Predictions of a model fitted to DFT for possibly hypothetical materials (not calculations)

formula  space group  functional  remark  highest zone-center phonon [cm⁻¹]
KGa3Se2O6F6  #186  ML-DFT (r2SCAN)  without LO-TO splitting  883
HgAl4  Pmmn  ML-DFT (r2SCAN)  without LO-TO splitting  350
La2PrCr3F18  P-1  ML-r2SCAN+U  without LO-TO splitting  632
BaLiNbSi3SbPt  #6  ML-DFT (r2SCAN)  without LO-TO splitting  430
ZnBaOS  #29  ML-DFT (r2SCAN)  without LO-TO splitting  531
Ru9Ni6GaV6Y6  #65  ML-DFT (r2SCAN)  without LO-TO splitting  334
Ga5CuHf  #123  ML-DFT (r2SCAN)  without LO-TO splitting  233
ScZn2AgO4  #164  ML-DFT (r2SCAN)  without LO-TO splitting  654
SrSc2TiS6  Cmcm  ML-DFT (r2SCAN)  without LO-TO splitting  387
CoHPO4·H2O  #148  ML-r2SCAN+U  without LO-TO splitting  3461
YMgInS4  C2/m  ML-r2SCAN+rVV10  without LO-TO splitting  377
Bi15InO24  #5  ML-DFT (r2SCAN)  without LO-TO splitting  652